Approximate values: calculated results with some random noise added.

[approximate DFT-HSE06] The pair binding energy (neutral pair from neutral constituents, positive = bound) for Be on In's site next to P on In's site in zinc-blende InP (F-43m) is 1.6 eV.
This section concerns the Si$_{\mathrm{Ga}}$–O$_{\mathrm{i}}$ center in monoclinic Ga$_{2}$O$_{3}$, whose pair binding energy (neutral pair from neutral constituents, positive = bound) in approximate DFT-HSE06 is about 1.53 eV.
For Al on Mg's site next to a vacancy of O in MgO (Fm-3m), the pair binding energy (neutral pair from neutral constituents, positive = bound) expected from approximate DFT-HSE06 is 0.8 eV.
Approximate DFT-HSE06 puts the pair binding energy (neutral pair from neutral constituents, positive = bound) for the La$_{\mathrm{Zr}}$–La$_{\mathrm{Zr}}$ center in ordered Hf$_{0.5}$Zr$_{0.5}$O$_{2}$ (Pc, alloy with ordered site occupancy) (remark: La_Zr–La_Zr(0) has rearranged away from the named sites; the host may rearrange around La_Zr–La_Zr(0)) at 0.92 eV.
Question: For the As$_{\mathrm{Ge}}$–As$_{\mathrm{Ge}}$ center in argutite (GeO$_{2}$), what is the pair binding energy (neutral pair from neutral constituents, positive = bound) in approximate DFT-HSE06? Answer: 0.75 eV.
The approximate DFT-HSE06 data give the pair binding energy (neutral pair from neutral constituents, positive = bound) for a vacancy of S next to interstitial H in 2H-MoS2 (P63/mmc) as 2.38 eV.
[approximate DFT-HSE06] The pair binding energy (neutral pair from neutral constituents, positive = bound) for the Va$_{\mathrm{La}}$–Va$_{\mathrm{O}}$ center in hexagonal La$_{2}$O$_{3}$ (remark: the host may rearrange around v_La–v_O(0); the host may rearrange around v_La(0)) is about 5.8 eV.
For the N$_{\mathrm{O}}$–W$_{\mathrm{In}}$ center in bixbyite In$_{2}$O$_{3}$ (Ia$\bar{3}$), the approximate DFT-HSE06 pair binding energy (neutral pair from neutral constituents, positive = bound) is 2.8 eV.
The approximate DFT-HSE06 number for the pair binding energy (neutral pair from neutral constituents, positive = bound) of the P$_{\mathrm{Se}}$–Va$_{\mathrm{Se}}$ center in 2H-Se$_{2}$W (P6$_{3}$/mmc) is 0.02 eV.
Evaluating the pair binding energy (neutral pair from neutral constituents, positive = bound) for the Hf$_{\mathrm{Al}}$–Zr$_{\mathrm{Al}}$ center in alpha-Al$_{2}$O$_{3}$ (R$\bar{3}$c) with approximate DFT-HSE06 gives 1.59 eV.
In the approximate DFT-HSE06 description of the As$_{\mathrm{Si}}$–S$_{\mathrm{Si}}$ center in Si, the pair binding energy (neutral pair from neutral constituents, positive = bound) is 1.3 eV.
At the approximate DFT-HSE06 level, the pair binding energy (neutral pair from neutral constituents, positive = bound) for the Al$_{\mathrm{Zn}}$–F$_{\mathrm{O}}$ center in OZn is -0.6 eV.
Here the pair binding energy (neutral pair from neutral constituents, positive = bound) for the F$_{\mathrm{O}}$–Hf$_{\mathrm{In}}$ center in bixbyite In$_{2}$O$_{3}$ (Ia$\bar{3}$) is given by approximate DFT-HSE06 as -0.26 eV.
With the approximate DFT-HSE06 functional, the pair binding energy (neutral pair from neutral constituents, positive = bound) for the Be$_{\mathrm{Ga}}$–Si$_{\mathrm{Ga}}$ center in AsGa works out to 1.56 eV.
In the case of the B$_{\mathrm{Si}}$–P$_{\mathrm{C}}$ center in 4H-CSi (remark: B_Si–P_C(0) can rearrange into a lower defect), the pair binding energy (neutral pair from neutral constituents, positive = bound) from approximate DFT-HSE06 is 4.1 eV.
In this work, the pair binding energy (neutral pair from neutral constituents, positive = bound) for the Mg$_{\mathrm{Hf}}$–Ta$_{\mathrm{Hf}}$ center in ordered Hf$_{0.5}$Zr$_{0.5}$O$_{2}$ (Pc, alloy with ordered site occupancy) (remark: the host may rearrange around Mg_Hf(0)) at the approximate DFT-HSE06 level is about 3.6 eV.
Based on approximate DFT-HSE06, the pair binding energy (neutral pair from neutral constituents, positive = bound) for the Ta$_{\mathrm{Sn}}$–Va$_{\mathrm{Sn}}$ center in rutile O$_{2}$Sn (P4$_{2}$/mnm) (remark: the host may rearrange around Ta_Sn–v_Sn(0); Ta_Sn–v_Sn can rearrange into a lower defect; v_Sn(0) can rearrange into a lower defect; the host may rearrange around v_Sn(0); v_Sn can rearrange into a lower defect) is estimated at 3.13 eV.
